{"compound": "La2ScAg4Cd3", "space_group": "P-4m2", "method": "ML-r2SCAN meta-GGA", "ε″ (interband, 1.25 eV)": 24.3}
{"compound": "Cs14Tb7HfCr2P14", "space_group": "P-3m1", "method": "ML-r2SCAN meta-GGA", "ε″ (interband, 1.25 eV)": 2.24}
{"compound": "Ra2PbRuO6", "space_group": "Fm-3m", "method": "ML-r2SCAN meta-GGA", "ε″ (interband, 1.25 eV)": 1.36}
{"compound": "LaY13Al3AsS10", "space_group": "P-1", "method": "ML-r2SCAN meta-GGA", "ε″ (interband, 1.25 eV)": 14.0}
{"compound": "In2Ni4Sn6Au9", "space_group": "I4mm", "method": "ML-r2SCAN meta-GGA", "ε″ (interband, 1.25 eV)": 35.2}
{"compound": "ScAgZn4", "space_group": "P4/mmm", "method": "ML-r2SCAN meta-GGA", "ε″ (interband, 1.25 eV)": 27.3}
{"compound": "Ca3Mn2Fe6Sn6Pt3", "space_group": "Cmmm", "method": "ML-r2SCAN meta-GGA", "ε″ (interband, 1.25 eV)": 25.4}
{"compound": "TiSbZn4", "space_group": "P4/mmm", "method": "ML-r2SCAN meta-GGA", "ε″ (interband, 1.25 eV)": 29.3}